Surrogate-model predictions

{"formula": "4H-SiC", "case": "F on C's site next to Mg on Si's site", "xc": "surrogate HSE06", "remark": "shallow levels aren't counted", "transition level above valence band (+1/0) [eV]": 1.83}